Estimated by a model fitted to DFT

ML-estimated r²SCAN+rVV10 gives TiGe2(111) [Fddd] on V2AlC(0001) [P6_3/mmc] a work per unit area to separate the interface into two free surfaces of 4.02 J m⁻².
ML-estimated r²SCAN+rVV10 predicts that P4/mmm FeNi(001) on I41/a CaZnF4(001) (remark: this method failed a lab check: work of separation) has a work per unit area to separate the interface into two free surfaces of 1.1 J m⁻².